Machine-learning estimates for known or invented materials (not simulated directly).

orthorhombic Ba2MgZrSe5 [Cmc2_1, no. 36], calculated at 300 K; ML-r²SCAN+rVV10; median free path (heat carriers): 14 nm
rhombohedral SrSn(BO3)2 [R-3, no. 148]; ML-r2SCAN; zero point energy: 96 meV/atom